ML estimates for possibly hypothetical materials

Calculations on a-Zr₂₃.₁Y₆.₉Hf₄.₅O₆₅.₅ with ML-r²SCAN+rVV10 (remark: a learned potential made the glass) yield a modulus of elasticity of 137 GPa. Calculations on a-Y₀.₆₄Ga₀.₂₄W₀.₁₂Ox with ML-r²SCAN+rVV10 (remark: a learned potential made the glass) yield a modulus of elasticity of 103 GPa. Calculations on a-Sn₁₇.₉Al₁₁.₇Ga₆.₉O₆₃.₆ with ML-r²SCAN+rVV10 (remark: a learned potential made the glass) yield a modulus of elasticity of 142 GPa. Calculations on amorphous Si52Sr48 oxynitride with 39% N with ML-r²SCAN+rVV10 (remark: a learned potential made the glass) yield a modulus of elasticity of 84 GPa. With ML-r²SCAN+rVV10, we obtain for amorphous La55Ti45 oxynitride with 43% N (remark: a learned potential made the glass) a modulus of elasticity of 95 GPa. With ML-r²SCAN+rVV10, we obtain for amorphous phosphorus-selenium-sulfur (6 at.% P, 55 at.% Se and 39 at.% S) (remark: a learned potential made the glass) a modulus of elasticity of 10.6 GPa. Calculations on a-Zn₂₃.₁Ga₁₁.₈Sn₄.₈In₃.₉O₅₆.₃ with ML-r²SCAN+rVV10 (remark: a learned potential made the glass) yield a modulus of elasticity of 104 GPa. With ML-r²SCAN+rVV10, we obtain for amorphous Ba56Ta44 oxide (remark: a learned potential made the glass) a modulus of elasticity of 49.6 GPa. Calculations on a-In₃₁.₁Zn₇.₅Sc₂.₉O₅₈.₅ with ML-r²SCAN+rVV10 (remark: a learned potential made the glass) yield a modulus of elasticity of 108 GPa. With ML-r²SCAN+rVV10, we obtain for a-Ga₂₄.₄In₉.₉Zn₇O₅₈.₆ (remark: a learned potential made the glass) a modulus of elasticity of 109 GPa. Calculations on a-Zr₁₄.₃Ge₉.₇Hf₉.₃O₆₆.₇ with ML-r²SCAN+rVV10 (remark: a learned potential made the glass) yield a modulus of elasticity of 118 GPa. With ML-r²SCAN+rVV10, we obtain for a-Mg₁₇.₃Nb₁₄.₄P₄.₃O₆₄ (remark: a learned potential made the glass) a modulus of elasticity of 92 GPa.